C31H24N9O in P1 was studied in ML-r2SCAN+rVV10 shifted to the HSE06 gap, where its direct optical absorption onset E_onset at 1 μm⁻¹ equals 1.5 eV.